Estimated by a model fitted to DFT

- m-HfO2, Ba occupying one Hf site adjacent to a single As atom replacing Hf: ML-HSE06 binding energy (positive if they attract) (As_Hf(-3) + Ba_Hf(-2) → As_Hf–Ba_Hf(-5)) -0.71 eV
- monoclinic ZrO2, C_O substitution paired with a Be interstitial: ML-estimated HSE06 energy gain upon C_O(-2) + Be_i(0) → C_O–Be_i(-2) 0.6 eV
- ZnTe, interstitial Ag, q = +2, zinc-blende: ML-estimated r2SCAN kinetic barrier to long-range diffusion 0.39 eV
- bixbyite In2O3, Be on In's site next to Zn on In's site: surrogate HSE06 (remark: shallow levels aren't counted) transition level above valence band (+1/0) 0.89 eV
- alpha-Al2O3 (R-3c), Ge on Al's site next to interstitial Ni: ML-predicted HSE06 (remark: shallow levels aren't counted) transition level above valence band (+3/+2) 2.18 eV
- 3C-SiC (F-43m), complex of Sr occupying one C site and P at a site normally held by Si at nearest-neighbour separation: ML-predicted HSE06 (remark: shallow levels aren't counted) transition level for +3/+2 relative to the VBM 0.18 eV
- tetragonal SrTiO3, Sc_Ti-Te_O complex: ML-estimated HSE06 binding energy (positive if they attract) (Sc_Ti(-1) + Te_O(+6) + h⁺ → Sc_Ti–Te_O(+6)) 0.63 eV
- monoclinic Ga2O3, one Cl atom in place of a host O atom and Ni substituting for Ga on neighbouring sites: estimated HSE06 binding energy (positive if they attract) (Cl_O(+1) + Ni_Ga(-1) → Cl_O–Ni_Ga(0)) 0.89 eV
- Sc2O3 (Ia-3), interstitial Pd atoms in charge state 0, bixbyite: ML-predicted r2SCAN migration energy 0.87 eV
- c-Si, interstitial Ni atom and substitutional Pd on the Si site side by side: surrogate HSE06 binding energy of the complex formed via Pd_Si(0) + Ni_i(0) → Pd_Si–Ni_i(0) 0.5 eV
- W, Cl on the W site paired with a W vacancy, bcc: ML-estimated r2SCAN energy barrier for diffusion (excluding formation) 1.86 eV
- zinc-blende InP, Re_In-Sn_In pair: surrogate HSE06 binding energy (positive if they attract) (Re_In(+2) + Sn_In(+1) → Re_In–Sn_In(+3)) -0.55 eV
- MgO, diffusing Cr interstitials carrying total charge 0, rock-salt: surrogate r2SCAN activation energy for migration 0.48 eV
- ZrSiO4 (I41/amd), Ga at a site normally held by Zr with a single Na atom replacing Zr as its nearest neighbour: ML-estimated HSE06 (remark: shallow levels aren't counted) ε(0/-1) above the valence band maximum 0.76 eV
- InGaZnO4 (P2/m), I_O-Mg_Zn complex, an ordered alloy: estimated HSE06 (remark: shallow levels aren't counted) position of the +3/+2 level above the VBM 0.22 eV
- ZB GaAs, F_As-S_As complex: ML-predicted HSE06 binding energy (positive if they attract) (F_As(-2) + S_As(+1) → F_As–S_As(-1)) 1.06 eV
- zinc-blende SiGe (F-43m), vanadium (V, which isn't a vacancy) on Si's site next to interstitial Fe, an ordered alloy: ML-HSE06 binding energy Eb (> 0 is attractive) for (vanadium_{Si}-Feᵢ)¹⁻ formed from vanadium_{Si}¹⁻ + Feᵢ⁰ 0.41 eV
- wurtzite AlN, substitutional C on the Al sublattice paired with Ti replacing an Al atom: estimated HSE06 binding energy (positive if they attract) (between neutral defects) 1.16 eV
- anatase TiO2, Te atom occupying an O site beside Cl at an O site: ML-predicted HSE06 reaction energy gain for Cl_O(+1) + Te_O(0) → Cl_O–Te_O(+1) 0.1 eV
- BeO (P63mc), -1 state of Au in interstitial configuration, wurtzite: ML-estimated r2SCAN long-range migration barrier 1.04 eV
- zircon-type HfSiO4, Sn at a site normally held by Si and Sr substituting for Hf on neighbouring sites: ML-predicted HSE06 (remark: shallow levels aren't counted) ε(+1/0) referenced to the valence band edge 0.36 eV
- wurtzite GaN, N_i interstitial beside Hf substituting for Ga: ML-predicted HSE06 Fermi-level-dependent binding energy at mid-gap 0.18 eV
- diamond-cubic Ge, nearest-neighbor pair of a K atom at an interstitial site and S replacing a Ge atom: ML-predicted HSE06 binding energy, neutral complex from neutral partners 0.7 eV
- GeO2, 0 state of mobile interstitial W, α-quartz: surrogate HSE06 activation energy for migration 1.86 eV
- β-Si3N4, Ti-on-Si substitution and one Ba atom in place of a host Si atom on neighbouring sites: ML-estimated HSE06 charge-conserving binding energy for Ba_Si(-1) + Ti_Si(0) → Ba_Si–Ti_Si(-1) 0.57 eV
- zinc-blende CdTe, interstitial W atoms in charge state +1: ML-r2SCAN migration energy 0.85 eV
- α-quartz SiO2, Cd_Si-H_i complex: ML-estimated HSE06 binding energy (positive if they attract) (between neutral defects) 6.17 eV
- diamond (C), Mg_C-Li_i pair: ML-estimated HSE06 (remark: shallow levels aren't counted) energy of the +1/0 transition above the valence band top 1.39 eV
- ZnSe (F-43m), Cr on interstitial sites carrying total charge 0, zinc-blende: ML-estimated r2SCAN hopping barrier for long-range diffusion 0.59 eV
- HfZrO4 (Pc), single F atom replacing O and the Be_i defect side by side, an ordered alloy: ML-predicted HSE06 binding energy for F_O(+1) + Be_i(0) → F_O–Be_i(+1) 0.12 eV